Estimated by a model fitted to DFT

Task: estimate the surrogate r²SCAN+rVV10 result for Pm-3m TbHg(110) on Fm-3m Co(110).
Answer: work of separation 3.14 J/m²

Q: What does surrogate r²SCAN+rVV10 give for the rhombohedral HgIn(101̄4)/hexagonal NbN(101̄0) interface?
A: The work of separation is 1.05 J/m².

Q: What does surrogate r²SCAN+rVV10 give for a CuZn(110) coating on X2 oxyorthosilicate-structured Y₂SiO₅(1̄11) (remark: this method failed a lab check: a work of adhesion's change between two substrates)?
A: The work of separation is 0.98 J/m².

Task: estimate the surrogate r²SCAN+rVV10 result for the orthorhombic Nb₃B₄(001)/orthorhombic Sr₂Ge(001) interface (remark: this method failed a lab check: work of separation).
Answer: work of separation 1.87 J/m²

Q: What does surrogate r²SCAN+rVV10 give for P6322 Ni3N(0001) on Pnma Sr2Ge(010) (remark: this method failed a lab check: work of separation)?
A: The work of separation is 2.47 J/m².

Q: What does surrogate r²SCAN+rVV10 give for Fm-3m Co2FeGa(100) on Pm-3m TbHg(110)?
A: The work of separation is 3.12 J/m².

Task: estimate the surrogate r²SCAN+rVV10 result for the monoclinic BiO₂(100)/rhombohedral RbLuO₂(0001) interface.
Answer: work of separation 0.95 J/m²

Task: estimate the surrogate r²SCAN+rVV10 result for the cubic PdGa(110)/hexagonal Zn(0001) interface.
Answer: work of separation 2.22 J/m²

Task: estimate the surrogate r²SCAN+rVV10 result for Ca(111) on Sr-ended SrZrO3(010) (orthorhombic perovskite structure) (remark: this method failed a lab check: a work of adhesion's change between two substrates).
Answer: work of separation 0.83 J/m²

Task: estimate the surrogate r²SCAN+rVV10 result for the orthorhombic Cu₃Ge(001)/tetragonal Sn(110) interface.
Answer: work of separation 1.68 J/m²

Q: What does surrogate r²SCAN+rVV10 give for the cubic ZrN(100)/tetragonal Zr₂Si(001) interface?
A: The work of separation is 3.29 J/m².

Q: What does surrogate r²SCAN+rVV10 give for the tetragonal Zr₃Te(110)/tetragonal BiOBr(001) interface (remark: this method failed a lab check: work of separation)?
A: The work of separation is 1.48 J/m².

Q: What does surrogate r²SCAN+rVV10 give for Pm-3m PrHg(110) on Fm-3m NbN(100)?
A: The work of separation is 1.82 J/m².

Q: What does surrogate r²SCAN+rVV10 give for the cubic LaMg₂(100)/tetragonal Cu₂ZnGeTe₄(001) interface (remark: this method failed a lab check: work of separation)?
A: The work of separation is 2.64 J/m².

Q: What does surrogate r²SCAN+rVV10 give for the cubic CsPbF₃(100)/TiO₂(100) (P4₂/mnm) interface?
A: The work of separation is 0.47 J/m².

Q: What does surrogate r²SCAN+rVV10 give for I4/mmm Sr3Ti2O7(001) on I41/amd TaBO4(110)?
A: The work of separation is 0.53 J/m².